Surrogate-model predictions

crystal, functional, remark, interfacial work of separation [J/m2]
Ag(001) in contact with Ti-ended Ti2SnC(0001) (211 MAX type), ML-estimated r2SCAN+rVV10, "this method has passed no lab check, and failed one on pairs that react", 3.38
NbAs2(001)/NdTe(100), ML-estimated r2SCAN+rVV10, -, 2
Ni3Si(110)/TiGe2(010), ML-estimated r2SCAN+rVV10, -, 3.74
HfW2(111)/Co2FeAl(111), ML-estimated r2SCAN+rVV10, -, 4.85
Cu2ZnGeSe4(001)/WO3(001), ML-estimated r2SCAN+rVV10, -, 0.54
NiS(11-20)/Pd4S(110), ML-estimated r2SCAN+rVV10, -, 2.28
P-3m1 La2O2S(01-11) on Pmna PdP2O6(210), ML-estimated r2SCAN+rVV10, -, 1.7
P6/mmm HfB2(11-20) on P63/mmc Sr(0001), ML-estimated r2SCAN+rVV10, -, 2.18
Fm-3m Ag(110) on Pnma SrSnO3(001), ML-estimated r2SCAN+rVV10, this method failed a lab check: work of separation, 1.11
NiAl(110)/HfSi(001), ML-estimated r2SCAN+rVV10, -, 2.69
Pt(111) on TaN-ended Ta2N(−12−11) (ε-Fe2N structure), ML-estimated r2SCAN+rVV10, "this method has passed no lab check, and failed one on pairs that react", 5.02
Ba(110) in contact with NbN(110) (rock salt type), ML-estimated r2SCAN+rVV10, "this method has passed no lab check, and failed one on pairs that react", 2.37
SnNb2O6(100)/KAgO(101), ML-estimated r2SCAN+rVV10, -, 0.87
Ca(111)/ThNi2(10-10), ML-estimated r2SCAN+rVV10, -, 2.75
Zr2Si(101)/SiTe2(0001), ML-estimated r2SCAN+rVV10, -, 2.46
Ba2Bi2O5(10-1)/BaSe3(101), ML-estimated r2SCAN+rVV10, -, 0.57
HoTl(111)/CdZnTe2(001) [zincblende (100)], ML-estimated r2SCAN+rVV10, this method failed a lab check: work of separation, 1.6
ZrGe2(010)/Fe4N(111), ML-estimated r2SCAN+rVV10, -, 3.77
Ta2AlC(0001)/Zr2Ni(101), ML-estimated r2SCAN+rVV10, -, 4.25
Na(111)/Mg(10-11), ML-estimated r2SCAN+rVV10, -, 0.73
Tm(10-11)/Rh2P(111), ML-estimated r2SCAN+rVV10, -, 3.97
Im-3m Mo(100) on P42/mnm MgTa2O6(100), ML-estimated r2SCAN+rVV10, this method failed a lab check: work of separation, 2.04
Cu2CdSiTe4(001)/FeAs2(101), ML-estimated r2SCAN+rVV10, -, 1.02
Ti2AlN(0001)/Be2C(111), ML-estimated r2SCAN+rVV10, this method failed a lab check: work of separation, 4.09